Machine-learning estimates, not calculations

We ran ML-estimated DFT-HSE06 on Mo on Si's site next to O on C's site in 4H-SiC (P63mc) and found that its binding energy (positive if they attract) (Mo_Si(0) + O_C(+1) → Mo_Si–O_C(+1)) is 1.68 eV.
When a Zn–In defect pair (ZnAl–InAl) in wurtzite aluminum nitride (P63mc, No. 186) is calculated with estimated DFT-HSE06, the binding energy (positive if they attract) (In_Al(0) + Zn_Al(+1) → In_Al–Zn_Al(+1)) is 0.01 eV.
We ran ML-estimated DFT-HSE06 on a K–Sc defect pair (K_{i}–Sc_{Hf}) in monoclinic hafnia and found that its binding energy (positive if they attract) (Sc_Hf(0) + K_i(+1) → Sc_Hf–K_i(+1)) is 0.36 eV.
We ran ML-DFT-HSE06 on K on Si's site next to interstitial Cu in α-quartz SiO2 (P3221) and found that its binding energy (positive if they attract) (K_Si(-2) + Cu_i(+1) → K_Si–Cu_i(-1)) is 3.48 eV.
When a Mn–Cl defect pair (MnGa–ClN) in α-gallium nitride is calculated with ML-predicted DFT-HSE06, the binding energy (positive if they attract) (Cl_N(+2) + Mn_Ga(0) → Cl_N–Mn_Ga(+2)) is 0.59 eV.
We ran surrogate DFT-HSE06 on a N–Pd defect pair (N_{i}–Pd_{Si}) in diamond cubic silicon (Fd-3m, No. 227) and found that its binding energy (positive if they attract) (Pd_Si(0) + N_i(+1) → Pd_Si–N_i(+1)) is 1.28 eV.